# Output of a DFT surrogate for possibly hypothetical materials (not simulated directly)

With ML-r2SCAN+rVV10, we obtain for Cl19 Cu1 Fr2 Nb6 Zr2 in Cmm2 an effective mass of holes of 5.6 m_e.
Calculations on Be3 O12 S1 Si3 Sr4 in P4̄3n with ML-DFT (r2SCAN) yield an effective mass of holes of 13.4 m_e.
With ML-r2SCAN+rVV10, we obtain for Ag1 Cl6 Na2 Sb1 in R3 an effective mass of holes of 1.57 m_e.
Calculations on K1 Li1 Se3 Zr1 in P1̄ with ML-DFT (r2SCAN) yield an effective mass of holes of 0.79 m_e.
Calculations on NiGe2F6 in C2/c with ML-r2SCAN+U+rVV10 yield an effective mass of holes of 4.8 m_e.
With ML-DFT (r2SCAN), we obtain for HfPN3 in C2/c an effective mass of holes of 1.32 m_e.
With ML-DFT (r2SCAN), we obtain for La4O3N2 in C2/m an effective mass of holes of 2.20 m_e.
Calculations on H2 K1 N1 O3 Se1 in P2₁/c with ML-r2SCAN+rVV10 yield an effective mass of holes of 16.2 m_e.
Calculations on Ba3Ni5In2O11 in F-43m with ML-DFT (r2SCAN) yield an effective mass of holes of 5.7 m_e.
Calculations on CrGdBr6 in C2 with ML-r2SCAN+U+rVV10 yield an effective mass of holes of 2.41 m_e.
Calculations on La2BeO4 in P21/c with ML-DFT (r2SCAN) yield an effective mass of holes of 3.05 m_e.
Calculations on Au1 Br2 Cs4 Li1 in P2₁ with ML-r2SCAN+rVV10 yield an effective mass of holes of 2.78 m_e.
With ML-r2SCAN+rVV10, we obtain for Cl8 Li2 Pa1 Sr1 in Cmmm an effective mass of holes of 48 m_e.
Calculations on Al6 Ba3 Hg1 O20 Si4 in Cmcm with ML-DFT (r2SCAN) yield an effective mass of holes of 8.7 m_e.
Calculations on Na1 Se2 Si1 in C2/m with ML-DFT (r2SCAN) yield an effective mass of holes of 1.13 m_e.
Calculations on NbI3 in C2/m with ML-r2SCAN+rVV10 yield an effective mass of holes of 3.8 m_e.
With ML-r2SCAN+rVV10, we obtain for Ba6 Sn7 Te20 in C2/c an effective mass of holes of 1.48 m_e.
Calculations on Ca1 Hf2 Mg1 O6 in R3̄ with ML-DFT (r2SCAN) yield an effective mass of holes of 2.56 m_e.
Calculations on Be1 Na2 S2 Se2 Si1 in Pc with ML-HSE06 with spin-orbit coupling where it matters, averaged at 300 K, over all directions yield a HSE06 mean hole effective mass mh* of 1.01 m_e.
Calculations on Na2Ca2Si4BrN7 in Pnma with ML-DFT (r2SCAN) yield an effective mass of holes of 2.43 m_e.
Calculations on Ti₃FeH₁₀CBr₂N₂ in P2₁/c with ML-r2SCAN+rVV10 yield an effective mass of holes of 12.8 m_e.
Calculations on B4 Ba2 In2 S11 in C2/c with ML-DFT (r2SCAN) yield an effective mass of holes of 2.76 m_e.
Calculations on As1 Se4 Tm1 in I4₁/acd with ML-DFT (r2SCAN) yield an effective mass of holes of 1.11 m_e.
Calculations on Mg1 Ni1 O6 Pr2 in P31c with ML-DFT (r2SCAN) yield an effective mass of holes of 3.02 m_e.